Estimates, from a fitted model

# ML-estimated atomic volume [Å³]; ML-estimated microhardness [gigapascals]; ML-estimated Debye temperature θ_D [K]
triclinic Mo4P2H8O13 (#2) is 10.63 4.8 376
BSbS is 18.54 4.5 322
Mo2CuEuS8 is 21.2 2.7 249
C8H7ClFAgO is 11.36 1.7 224
Tc2Ce is 19.01 4.3 190
triclinic CuZn2P2O8 (#2) is 11.47 7.2 430
Cd2ScO2 is 14.83 3.9 316
In3Cu10 is 13.78 3.4 275
monoclinic Sn5H4SN2O7 (#14) is 12.81 3.6 308
Ga2SmBr8 is 33.3 0.8 128
K2H4IrO6 is 12.50 2.0 270
orthorhombic ZnEr2Te4 (#62) is 31.6 2.2 181
MgH20Pd2N2O6F8 is 8.91 1.7 357
VNdCo2O6 is 12.10 6.8 398
TaLiN2 is 10.31 10 442
Fe2Ca2SiH2O8 is 10.73 6.6 505
Li2CdSi0.18Sn0.82S4 is 22.1 2.0 280
InMnY is 22.9 3.2 268
RbMn2P0.6As1.4 is 23.5 2.8 228
Mg0.1Cu0.4Zn0.475Ni0.025Fe2O4 is 10.62 9 517
Zn3Nb0.06Fe0.94V8O16 is 10.55 10 520
CuBaGe4O10 is 14.09 6.8 356
Mg2TeO is 18.89 2.9 302
MnTbC2O6F is 11.20 3.2 447
Fe(BCl4)Cl is 23.2 1.5 205
Cs2Hg2MgBr8 is 36.0 0.55 109
CuDy2B4S10 is 17.48 5.0 348
LiFe0.6Mn0.4PO4 is 10.87 5.5 541
Ir2Si0.94Ge0.06 is 13.55 12 304
DyNaNCl3O3 is 19.03 0.9 223
Na2Bi0.92Sb0.08Au is 26.5 1.1 152
TbPO3 is 13.17 7.3 401